These calculated values have been blurred a little, so none is exact

wurtzite GaN in P63mc, In_Ga-Mn_Ga pair by approximate HSE06 -> 0/-1 level, VBM-referenced 1.08 eV
monoclinic HfO2, first-neighbour pair formed by Nb occupying one Hf site and Y on the Hf sublattice by approximate HSE06 -> fixed-charge binding energy for Nb_Hf(-1) + Y_Hf(-1) → Nb_Hf–Y_Hf(-2) -0.18 eV
4H-SiC, nearest-neighbor pair of Mg at a Si site and a Cl atom occupying a C site by approximate HSE06 (remark: at or just beyond a band edge in HSE06) -> ε(+2/+1) − E_V 0.43 eV